Surrogate-model predictions

When a B2 thorium monotelluride (110)/cubic argon (110) junction is calculated with estimated r²SCAN+rVV10 (remark: this method failed a lab check: work of separation), the work of separation is 0.2 J/m².
When P6/mmm TiB2(0001) on P63mc BeO(0001)A is calculated with estimated r²SCAN+rVV10 (remark: this method failed a lab check: work of separation), the work of separation is 3.4 J/m².
When lead (111) bonded to TiAl-ended antiperovskite-structured Ti$_{3}$AlC (111) is calculated with estimated r²SCAN+rVV10 (remark: this method has passed no lab check, and failed one on pairs that react), the work of separation is 2.2 J/m².
We ran estimated r²SCAN+rVV10 on a Cu3Au-type VIr$_{3}$ (111)/orthorhombic silicon disulfide (100) junction (remark: this method failed a lab check: work of separation) and found that its work of separation is 1.8 J/m².